Rough figures, taken from calculations and perturbed at random

GaN in P63mc, -1 state of P(i), wurtzite by approximate HSE06 (remark: In r2SCAN a form with the displaced host atom further from the guest, or the host further rearranged, lies up to 0.5 eV below the lowest compact form) => rate-limiting migration barrier (within the (0 0 1) plane) 1.57 eV
GaP in F-43m, +1 state of diffusing H interstitials, zinc-blende by approximate r2SCAN => activation energy for migration (in all three dimensions) 0.5 eV
YOF in R-3m, Be migration by the interstitial mechanism, rhombohedral, charge +2 by approximate r2SCAN => migration barrier (within the (0 0 1) plane) 0.68 eV
NiSi2 in Fm-3m, vacancy-mediated Ru diffusion, fluorite-type, on Ni's site, paired with a vacancy of Ni by approximate r2SCAN (remark: The final single points moved r2SCAN's barrier by +0.33 eV, so it depends on the k-points, or on which electronic state a run finds; In r2SCAN the search met a form with two or more host atoms on other elements' sites, 2.3 eV under the path's top; The r2SCAN search in 96 sites also met a path whose top is at only about 3.0 eV) => rate-limiting migration barrier (in all three dimensions) 4.07 eV